NaMgHP2O7 (P-1, triclinic) was studied in ML-r²SCAN, where its static dielectric constant equals 6.8.
Within ML-r2SCAN+rVV10 with HSE06 band edges, Pd(111) on TiO2(110) (brookite structure) is found to have an electron barrier of 0.75 eV.
K2Th2Se5 (Cmce, orthorhombic) was studied in ML-r2SCAN+rVV10, where its bulk modulus equals 46.2 GPa.
Within ML-r2SCAN+rVV10, the TaS2/single-layer ZrS2 junction is found to have a unrelaxed work of separation of 0.26 J/m².
the amorphous Ta0.9Si0.1O2.45/4H-SiC insulator-semiconductor interface was studied in ML-r2SCAN with hybrid band edges (remark: a learned potential made the glass; this method failed a lab check), where its electron barrier equals 0.41 eV.
Within ML-r²SCAN, KNd(CO3)2 (Pc) is found to have an electronic permittivity by r2SCAN of 2.75.
Within ML-r2SCAN+D3, GeAsTeS glass (atomic ratio Ge:As:Te:S = 15:23:38:24) (remark: a learned potential made the glass) is found to have a formation energy of -0.01 eV/atom.
Au3VS4 (P-43m, cubic) was studied in ML-r2SCAN and r2SCAN+rVV10, where its static dielectric constant equals 8.3.
A Co atom occupying a Nb lattice site (Co_Nb) in Ag3NbS4 (P-43m, cubic) was studied in ML-DD-RSH-CAM (remark: further charges may be stable), where its transition level above valence band (0/-1) equals 0.73 eV.
Sc2O3 (110) (Ia-3)/CsAuCl3 (001) (I4/mmm) was studied in ML-r2SCAN+rVV10 with HSE06 band edges, where its valence offset (film less substrate) equals -0.81 eV.
Sc6FeNi2Ge9 (Cm, monoclinic) was studied in ML-r²SCAN, where its formation energy equals -0.64 eV/atom.
Within ML-r2SCAN+rVV10 with HSE06 band edges, monolayer ZrS2 on Pd(100) (remark: this method failed a lab check) is found to have an electron barrier of 0.63 eV.
The (01-18) face of Li2Mg4ZrZnCd2 (R3m, rhombohedral) was studied in ML-r²SCAN, where its surface energy equals 0.93 J/m2.
Within ML-r2SCAN+rVV10 with HSE06 band edges, the MoSi2 (110)/single-layer PtS2 junction (remark: this method failed a lab check) is found to have an electron barrier of 1.01 eV.
a crystalline W3AlN4 gate on amorphous HfO2 was studied in ML-r²SCAN (remark: a learned potential made the glass; this method failed a lab check), where its effective work function equals 4.20 eV.
Within ML-HSE, TlSn2MoIrF12 (P21, monoclinic) is found to have an estimated band gap of 2.31 eV.